compound  space group  functional  result
GaMo4Se8  F-43m  ML-r2SCAN  hole eff. mass 5.1 m₀
WS2O  P21/c, no. 14  ML-r2SCAN+rVV10  hole eff. mass 1.21 m₀
RbSm(CO3)2  C2/c  ML-r2SCAN  hole eff. mass 4.1 m₀
K6NaTl4Rh3F28  P-1, no. 2  ML-r2SCAN  hole eff. mass 29.8 m₀
BaH2Te  R3m, no. 160  ML-r2SCAN  hole eff. mass 0.98 m₀
Fr3Cs3Sn4Br14  R-3m, no. 166  ML-HSE06 with spin-orbit coupling where it matters, averaged at 300 K, over all directions  average hole effective mass (HSE06) 0.262 m₀
MoSeBr3  P2/c  ML-r2SCAN+U+rVV10  hole eff. mass 3.8 m₀
LiTaPtSBr2F6  C2/c  ML-r2SCAN  hole eff. mass 4.1 m₀
KAuPuS3  Cmcm, no. 63  ML-r2SCAN+rVV10  hole eff. mass 1.78 m₀
InAlTe3  Cc, no. 9  ML-r2SCAN+rVV10  hole eff. mass 0.68 m₀
CdCr2Se4  Amm2  ML-r2SCAN  hole eff. mass 1.14 m₀
Ag3TaTe4  P-43m  ML-r2SCAN+rVV10  hole eff. mass 0.55 m₀
Ag2HgGe4S16  P21/m  ML-r2SCAN+rVV10  hole eff. mass 2.07 m₀
Ag2SnSiTe4  Fmm2, no. 42  ML-r2SCAN+rVV10  hole eff. mass 0.38 m₀
KRb2B3S6  Pmn21  ML-r2SCAN+rVV10  hole eff. mass 2.98 m₀
K2WBr2Cl4  Pbcm  ML-r2SCAN+U+rVV10  hole eff. mass 4.0 m₀
C11H14ClPO3S  P-1  ML-r2SCAN+rVV10  hole eff. mass 10.8 m₀
B24SbAs23  P31m, no. 157  ML-r2SCAN  hole eff. mass 0.38 m₀
Cu2MgSnTe4  I-42m, no. 121  ML-HSE06 + SOC  hole eff. mass 0.47 m₀
Mg2NI  R-3m, no. 166  ML-r2SCAN+rVV10  hole eff. mass 1.28 m₀
Cs4Ag2SbP  Amm2, no. 38  ML-r2SCAN+rVV10  hole eff. mass 2.15 m₀
RbSn2MoF8  P-1, no. 2  ML-r2SCAN+U  hole eff. mass 4.1 m₀
Ba6Co3FeO12  C2, no. 5  ML-r2SCAN+U  hole eff. mass 9.6 m₀
Fr2PuCl6  P-3m1, no. 164  ML-r2SCAN+U+rVV10  hole eff. mass 5.7 m₀